ML-r2SCAN predicts that Ac2 In4 Ir1 Ni1 (space group Amm2, orthorhombic) has a bulk modulus B of 74 GPa.